Estimated by a model fitted to DFT

surrogate HSE predicts that a defect pair of a Li dopant on an Al site and a Na interstitial in α-alumina [R3̄c, No. 167] has a binding energy of the complex for Li_{Al}⁰ + Naᵢ⁺¹ ⇌ (Li_{Al}-Naᵢ)⁺¹ (positive if bound) of 0.8 eV.
ML-predicted HSE gives a defect pair of a C dopant on a Hf site and an In dopant on a Hf site in m-hafnium oxide (remark: shallow levels aren't counted) a transition level ε(-1/-3) measured from the VBM of 4.39 eV.
estimated HSE predicts that a defect pair of a Be dopant on a Zn site and a Mo dopant on a Zn site in zinc-blende ZnS has a binding energy of the complex for neutral defects (positive if bound) of 0.15 eV.
surrogate HSE gives B on W's site next to Ga on W's site in 2H-WS2 [P63/mmc] a binding energy of the complex for B_{W}⁻¹ + Ga_{W}⁻² ⇌ (B_{W}-Ga_{W})⁻³ (positive if bound) of -0.41 eV.